Every entry in this file is a machine-learned estimate of what the listed functional would return, not a calculated or measured result. Some random noise has been added.

If you need the relaxed film-substrate work of separation for Cr(110) on N-ended TaN(11-21) (ε-TaN structure) with 8.6 Cl atoms per square nanometre where the two meet (remark: not checked against measurements), estimated r2SCAN gives 0.2 J/m2.
In the case of W at a site normally held by Al and the N_O substitutional defect on neighbouring sites in α-Al2O3, the defect-pair binding energy (all species neutral, positive for attraction) from estimated HSE06 is 2.3 eV.
If you need the work of separation (relaxed, with the impurity staying on whichever surface gives the lower energy) for Nb(110) bonded to Ru-ended RuSi(111) (caesium chloride structure) with an amount of Zr equivalent to 0.73 ML in between (remark: not checked against measurements), estimated r2SCAN gives 3.04 J/m².
For the Co_i defect at the boundary between Ge(001) and a film of Ca (fcc) (remark: an idealized interface), we find the estimated r2SCAN dopant segregation energy (best interface site relative to the semiconductor interior, negative if the interface is preferred) to be -1.6 eV.
Estimated r2SCAN puts the interface segregation energy (referenced to the dopant inside the semiconductor, negative if the best interface site attracts it) for a single Co interstitial at the buried interface of La3In-covered Si(001) (remark: an idealized interface) at -1.9 eV.
Evaluating the defect-defect binding energy for a pair of adjacent defects in θ-Al2O3 comprising a single Si atom replacing O and an extra Cu atom between lattice sites (remark: all defects neutral) with estimated HSE06 gives 3.05 eV.
Going by estimated HSE06, the pair stabilization energy (energy saved by combining two neutral defects into a neutral complex) for Ga at a site normally held by Ge with Ag on the Ge sublattice as its nearest neighbour in rutile GeO2 should be 0.6 eV.
